| Formula | Space group | Theory | Result |
|---|---|---|---|
| gadolinium nickel carbide GdNiC2 | Pnma | ML-DFT-r2SCAN | orientation-averaged linear expansion coefficient α(300 K) 8.3 ppm/K |
| Rb3Ce3ZrS8 | R-3m | ML-r²SCAN+rVV10 | orientation-averaged linear expansion coefficient α(300 K) 14.7 ppm/K |
| zirconium scandium vanadium nitride Zr8Sc7V3N18 | P4/nmm | ML-r²SCAN, quasi-harmonic to first order | mean linear thermal expansion coefficient at 300 K from r2SCAN 7.2 ppm/K |
| lanthanum zirconium oxide | Fd-3m | ML-DFT-r2SCAN | orientation-averaged linear expansion coefficient α(300 K) 9.7 ppm/K |
| intermetallic Ta3Sn | Pm-3n | ML-DFT-r2SCAN | orientation-averaged linear expansion coefficient α(300 K) 7.2 ppm/K |
| Mg16Hf7ZrO32 | C2/m | ML-DFT-r2SCAN | orientation-averaged linear expansion coefficient α(300 K) 6.4 ppm/K |
| MnIrW | P-3m1 | ML-DFT-r2SCAN | orientation-averaged linear expansion coefficient α(300 K) 7.7 ppm/K |
| La12Si5Bi | Immm | ML-r²SCAN, quasi-harmonic to first order | mean linear thermal expansion coefficient at 300 K from r2SCAN 11.1 ppm/K |
| Y2CoIrC2 | P-6m2 | ML-DFT-r2SCAN | orientation-averaged linear expansion coefficient α(300 K) 6.4 ppm/K |
| barium molybdate(VI) | I4_1/a | ML-DFT-r2SCAN | orientation-averaged linear expansion coefficient α(300 K) 11.8 ppm/K |
| Co6Ni21B10As2 | Cmcm | ML-DFT-r2SCAN | orientation-averaged linear expansion coefficient α(300 K) 10.6 ppm/K |
| intermetallic In6NiRh | P2_1/m | ML-r²SCAN, quasi-harmonic to first order | mean linear thermal expansion coefficient at 300 K from r2SCAN 15.3 ppm/K |
| intermetallic MgAg2Zn2 | P4/mbm | ML-r²SCAN, quasi-harmonic to first order | mean linear thermal expansion coefficient at 300 K from r2SCAN 21.2 ppm/K |
| Al2Cd2SbTeAs5 | Pm | ML-r²SCAN+rVV10, quasi-harmonic to first order | mean linear thermal expansion coefficient at 300 K from r2SCAN 5.6 ppm/K |
| intermetallic La3Al6Ir2Rh4 | P-3m1 | ML-r²SCAN, quasi-harmonic to first order | mean linear thermal expansion coefficient at 300 K from r2SCAN 8.8 ppm/K |
| dipalladium silicide | Pnnm | ML-DFT-r2SCAN | orientation-averaged linear expansion coefficient α(300 K) 11.7 ppm/K |